A fitted model's guesses for materials that may not exist (not simulated directly)

ML-HSE06 hybrid DFT run on SiTeSe in Cc, (010) surface, from the bulk band edges finished: ionization potential = 6.10 eV
ML-r2SCAN+rVV10 with HSE06 band edges run on interface between Rh(111) and ZnTiO3(10−14) finished: electron barrier = 1.75 eV
an ML model of a dielectric-dependent hybrid + spin-orbit coupling run on β-Ga0.5Al1.5O3/β-Ga2O3 heterostructure, pseudomorphic on β-AlIn0.25Ga0.75O3(010) (remark: this method failed a lab check) finished: hole barrier from the first layer into the second = -0.14 eV
ML-r2SCAN meta-GGA run on crystalline ReTi/amorphous HfSiO4 interface, with 2 O/nm² at the interface (remark: a learned potential made the glass) finished: unrelaxed work of separation = 2.66 J/m²
an ML model of a learned potential run on amorphous SiSe (atomic ratio Si:Se = 50:50) finished: density = 3.21 g/cm³
ML-r2SCAN with hybrid band edges run on amorphous Si0.8Sm0.2O1.9 on Ge7Sn (remark: a learned potential made the glass; this method failed a lab check; 4f levels left out) finished: electron barrier = 4.18 eV
ML-r2SCAN meta-GGA run on Hf6C5 in C2/m finished: resistivity at 300 K = 17.2 μΩ cm
ML-r2SCAN meta-GGA run on Cd14In7GaFe7Ag3 in Amm2 finished: plasma frequency = 3.36 eV
ML-r2SCAN+rVV10 run on I-42m Zr3GeO8(101) on P-3m1 Nd2O2Se(0001) (remark: this method failed a lab check) finished: work of separation = 1.87 J/m²
ML-r2SCAN meta-GGA run on Zr3MnGa3Ni15Pt12 in C2/m finished: plasma frequency = 2.86 eV
ML-r2SCAN+rVV10 run on tetragonal Sn(101) on cubic GaAs(111)A, lattice match 3 (remark: this method failed a lab check) finished: work of separation = 1.06 J/m²
ML-r2SCAN+rVV10 on a learned potential's paths run on SnSe in Pnma, Sn migration by the interstitial mechanism, charge: 2, path: the easiest finished: migration barrier = 0.24 eV